Learned estimates of DFT results for materials that may not exist:

[ML-r2SCAN meta-GGA] PbCaNiO4 (space group Imma): mean electron mass = 0.39 electron masses
[ML-r2SCAN meta-GGA] Sn3ScAl2O8 (space group C2/c): mean electron mass = 1.06 electron masses
[ML-r2SCAN meta-GGA] K3AgW2O6 (space group C2/m, No. 12): mean electron mass = 1.85 electron masses
[ML-r²SCAN+U+rVV10] NaLiCoNiAg2Br8 (space group P-1, No. 2): mean electron mass = 16.5 electron masses
[ML-r2SCAN meta-GGA] Dy3CuSnS7 (space group P63, No. 173): mean electron mass = 0.75 electron masses
[ML-r²SCAN+rVV10] Na3InAs2 (space group Ibam, No. 72): mean electron mass = 0.140 electron masses
[ML-r²SCAN+rVV10] K2Au2P2Se6 (space group C2/m): mean electron mass = 0.34 electron masses
[ML-r²SCAN+U] SrLaMnNbO6 (space group I-4m2): mean electron mass = 1.37 electron masses
[ML-r²SCAN+rVV10] Sr2MgSnSe5 (space group Cmc21, No. 36): mean electron mass = 0.239 electron masses
[ML-r²SCAN+rVV10] PbAs2Te4 (space group P21/m): mean electron mass = 0.215 electron masses
[ML-r²SCAN+rVV10] ordered Ba0.75Ca0.25O (space group Cmmm, No. 65): mean electron mass = 0.57 electron masses
[ML-r²SCAN+U] KCoC4O4 (space group C2/c, No. 15): mean electron mass = 9.7 electron masses